ML-r2SCAN+U predicts that K2HgIn3O12 (P-1) has a predicted minimum direct band gap of 1.2 eV.
ML-r2SCAN+rVV10 gives C14H13IN2PdS (P-1) a predicted minimum direct band gap of 1.6 eV.
ML-HSE06 hybrid DFT predicts that Si22P5H22S2O8F9 (P-1) has a predicted minimum direct band gap of 3.7 eV.
ML-HSE06 hybrid DFT predicts that LaCdInS4 (Imma) has a predicted minimum direct band gap of 1.7 eV.
ML-r2SCAN+rVV10 gives Ba4PtSe3 (Pm-3m) a predicted minimum direct band gap of 2.2 eV.
ML-r2SCAN+U gives Ni3(AlO3)2 (P-62m) a predicted minimum direct band gap of 2.9 eV.
ML-HSE06 hybrid DFT predicts that SrLaCuSe2Te (Cmcm) has a predicted minimum direct band gap of 2.0 eV.
ML-r2SCAN+rVV10 predicts that MgGaInTe3Se (P1) has a predicted minimum direct band gap of 1.8 eV.